Machine-learning estimates, not calculations

{"formula": "Hf3Te2 (001) grown on Ti (0001)", "xc": "ML-r²SCAN+rVV10", "work of separation [J/m²]": 2.07}
{"formula": "Pm-3m ScAl3(100) on F-43m BeTe(110)", "xc": "ML-r²SCAN+rVV10", "remark": "this method failed a lab check: work of separation", "work of separation [J/m²]": 0.81}
{"formula": "Ag (111) grown on CdBr2 (0001)", "xc": "ML-r²SCAN+rVV10", "remark": "this method failed a lab check: work of separation", "work of separation [J/m²]": 0.37}
{"formula": "CoAl (110)–Sc2Si2O7 (110) interface", "xc": "ML-r²SCAN+rVV10", "remark": "this method failed a lab check: a work of adhesion's change between two substrates", "work of separation [J/m²]": 0.81}